Estimated by a model fitted to DFT

| Compound | Method | Remark | Interface separation energy [J m⁻²] |
|---|---|---|---|
| film of ZnGeP2(110) on NaF(100) | ML-r2SCAN+rVV10 | - | 0.2 |
| film of Hf2Te(001) on V2C(110) | ML-r2SCAN+rVV10 | - | 2.3 |
| film of TiGa3(001) on ZrW2(110) | ML-r2SCAN+rVV10 | - | 4 |
| film of YB6(111) on Na2Te(111) | ML-r2SCAN+rVV10 | this method failed a lab check: work of separation | 0.4 |